# Predictions of a model fitted to DFT (not simulated directly)

Crystal  Symmetry  System  Theory  Remark  Result
In0.1875Al0.0625Ga0.75As/In0.875Al0.125As0.1875P0.8125, coherently strained to (001)-oriented InP  -  -  ML-HSE06 + spin-orbit coupling  this method failed a lab check  conduction-band edge of In0.875Al0.125As0.1875P0.8125 above that of In0.1875Al0.0625Ga0.75As 0.23 eV
triclinic CaNbO4  No. 2  -  ML-HSE  -  predicted band gap 4.81 eV
hexagonal Si3IrPtAuZn3  No. 174  -  ML-r²SCAN  -  G 51 GPa
melt-quenched amorphous TiYOx (Ti:Y = 59:41)  -  -  an ML model of a learned potential  -  volumetric mass density 4.75 g/cm3
rhombohedral Ta2FeHg3Te9  No. 160  -  ML-r²SCAN+rVV10  -  G 14.7 GPa
P-4m2 InGaP2(100) [zincblende (110)] on Fm-3m Cu(111)  -  -  ML-r²SCAN+rVV10  this method failed a lab check  interfacial work of separation 2.01 J/m²
SrN6(001)/calcium oxide (100)  -  -  ML-r²SCAN+rVV10  this method failed a lab check  interfacial work of separation 0.42 J/m²
tetragonal Cs2K4B (1 1 2)  No. 139  -  ML-GGA-PBEsol  -  work function φ 2.08 eV
melt-quenched amorphous Ge–Si–Te–Se (40 at.% Ge, 8 at.% Si, 29 at.% Te and 23 at.% Se)  -  -  an ML model of a learned potential  -  volumetric mass density 4.76 g/cm3
trigonal Ba2SiNiSn4Au2  No. 164  -  ML-r²SCAN  -  plasma frequency ω_p 3.92 eV
Fm-3m ZrO2(110) on C2/c GdNbO4(110)  -  -  ML-r²SCAN+rVV10 with HSE06 band edges  4f levels left out  valence-band edge of ZrO2 above that of GdNbO4 0.44 eV
tetragonal Cs2UFe2Ag6F20  No. 81  -  ML-r²SCAN  -  G 9.9 GPa
monoclinic SrCa2Fe18P12  No. 8  Fe_P + P_Fe antisite pair, charge: 0  ML-r²SCAN  -  ΔE for site exchange of a nearby atom pair 2.46 eV
melt-quenched amorphous SiSrScOx (Si:Sr:Sc = 48:40:12)  -  -  ML-r²SCAN  a learned potential made the glass  E_form -3.22 eV atom⁻¹
orthorhombic CdGeO3 (1 2 0)  No. 62  from the bulk band edges  ML-r²SCAN  -  IP 7.34 eV
rhombohedral Li2RuNbO6  No. 146  Ru vacancy (V(Ru)) diffusion, ion charge: 2, path: the easiest  ML-r²SCAN on a learned potential's paths  -  migration barrier 2.81 eV
tetragonal TaWNi14 (1 0 2)  No. 123  -  ML-r²SCAN  -  specific surface energy 2.60 J/m²
monoclinic Ba2ThZrO6  No. 12  300 K  ML-r²SCAN  -  monoisotopic lattice thermal conductivity 1.83 W/mK
Ba7Cr(AsO3)6  P-1  at 300 K  ML-r²SCAN+U  -  monoisotopic lattice thermal conductivity 0.89 W/mK
orthorhombic K6CdHg2Ge3Te12  No. 65  -  ML-r²SCAN  -  high-frequency dielectric constant ε_∞ (r2SCAN) 7.13
monoclinic Ba4HfMg7Cr4C2N14  No. 9  -  ML-r²SCAN  without LO-TO splitting  highest optical phonon frequency at Γ 1132 cm-1
tetragonal Ag2HgSiTe4 (1 2 3)  No. 82  -  an ML model of the study of adsorption in HSE06 (starting from r²SCAN+rVV10's structures)  -  E_ad of O using HSE06 0.62 eV
potassium hexafluorosilicate (110)/arsenic telluride (001), lattice match 2  -  -  ML-r²SCAN+rVV10  this method failed a lab check  interfacial work of separation 0.17 J/m²
amorphous In49Te27Sn24 oxide  -  -  ML-r²SCAN  a learned potential made the glass  zero-frequency dielectric constant 16.1
orthorhombic O2CoRhP2  No. 26  -  ML-r²SCAN  -  plasma frequency ω_p 1.60 eV
monoclinic BaMgPb2O6 (0 0 1)  No. 12  -  ML-r²SCAN  -  IP 4.09 eV
tetragonal MnBeB2  No. 109  -  ML-GGA-PBEsol  -  predicted band gap 0.00 eV
a-La–Ir–Ta (64 at.% La, 22 at.% Ir and 14 at.% Ta)  -  -  ML-r²SCAN  a learned potential made the glass; the modulus is about 15% above a fully relaxed glass's  Young's modulus 38.6 GPa
melt-quenched amorphous Zr-Si-O-N (cation ratio Zr:Si = 90:10, N/(N+O) = 0.4)  -  -  ML-r²SCAN with HSE06's shift  a learned potential made the glass; this method failed a lab check  predicted optical band gap (Tauc) 3.26 eV
single-layer tin selenide on an iridium oxide (110) electrode  -  -  ML-r²SCAN+rVV10  -  energy per unit area to separate the interface into unrelaxed slabs 2.49 J/m²
LaMgSi6Ag  P-3m1  -  ML-r²SCAN  -  E_form -0.18 eV atom⁻¹
melilite-type Ba2MgSi2O7  -  300 K  ML-r²SCAN  -  monoisotopic lattice thermal conductivity 3.8 W/mK